# ML estimates

ML-HSE06 run on BaAl(BO3)I2 [P-62c], O on I's site (remark: further charges may be stable) finished: transition level above valence band (+1/0) = 1.2 eV
ML-r²SCAN run on amorphous SiO2/HfO2 with an oxide layer of 50% Ra and 50% Zr, at 10.9×10¹⁴ cations/cm² (remark: a learned potential made the glass; this method failed a lab check; the HfO2 is largely crystalline) finished: threshold shift = -0.74 V
ML-r²SCAN run on Zr6Ta2O17 [Ima2] finished: formation energy = -3.6 eV/atom
ML-r²SCAN run on (Y2O3)0.352(SiO2)0.592(Sc2O3)0.056 glass (remark: a learned potential made the glass) finished: formation energy = -3.4 eV/atom
ML-r2SCAN+rVV10 with HSE06 band edges run on molybdenum trioxide (100) [Pnma] on a lead sulfide (110) [Fm-3m] substrate finished: valence offset (film less substrate) = -3.0 eV
ML-r²SCAN run on Sc8SiTe4Se3 [P-1] finished: phonon-limited resistivity at 300 K = 49 μΩ cm
ML-r2SCAN+rVV10 run on ordered SnTe0.4Se0.6 [Pnma], neutral missing Se atom, at the Se-rich extreme finished: formation energy = 2.2 eV
ML-r²SCAN run on KNaNiP2 [P-3m1] finished: formation energy = -0.5 eV/atom
ML-HSE06 with spin–orbit coupling run on HgxCd1−xTe (x = 0.5625)/ZnxMg1−xTe (x = 0.0625), strained to MgTe (001) (remark: this method failed a lab check) finished: electron barrier from the first layer into the second = 1.6 eV
ML-r²SCAN run on Mn2Co2CuSb2 [P-4m2] finished: plasma frequency = 4.1 eV
ML-r²SCAN run on a-SiO2/(Mg,Lu)O_x/a-HfO2 (Mg:Lu = 50:50 in the interlayer) (remark: a learned potential made the glass; this method failed a lab check; the HfO2 is largely crystalline) finished: threshold shift = -0.28 V
ML-r²SCAN run on S in Rh at 500 K finished: free energy of segregation to grain boundaries = -1.6 eV
ML-r²SCAN run on a-SiO2–Au3Zr interface (remark: a learned potential made the glass) finished: unrelaxed work of separation = 0.5 J/m²
ML-r²SCAN run on Sc4PtZn [F-43m], (110) surface finished: work function = 3.4 eV
ML-r²SCAN run on Sr2AgGaP2H2 [Pccm] finished: formation energy = -0.7 eV/atom
ML-r²SCAN run on Pt3InSn [R-3m] finished: formation energy = -0.5 eV/atom
ML-r²SCAN run on Sr2Fe2Rh15 [R-3m], (10-11) surface finished: work function = 3.6 eV
ML-r2SCANh run on BaY2Te2S2O12 [Pc] (remark: without LO-TO splitting) finished: highest zone-center phonon frequency = 1106 cm-1
ML-r²SCAN run on AgPS3 [C2/m] (remark: without LO-TO splitting) finished: highest zone-center phonon frequency = 613 cm-1
ML-r²SCAN run on Sr3Au4Ga4 [Immm], neutral Ga vacancy, Ga-rich finished: formation energy = 1.0 eV
ML-r2SCAN with HSE06 band edges run on pentaniobium trisilicide/6H-SiC(000-1) stack (remark: this method failed a lab check) finished: electron barrier = 1.2 eV
ML-r2SCAN with HSE06 band edges run on WIr/F-terminated diamond(110) stack (remark: this method failed a lab check) finished: electron barrier = 1.1 eV
ML-r²SCAN run on ZnAl2SnO6 [Ibca], temperature: 300 finished: mean lattice thermal conductivity with one isotope of each element at 300 K by the Boltzmann equation in r2SCAN = 7 W/(m K)
ML-r2SCAN+rVV10 run on nickel(001) coating on Ti-terminated Ti2GaC(0001) (remark: this method failed a lab check) finished: work of separation = 5.6 J/m²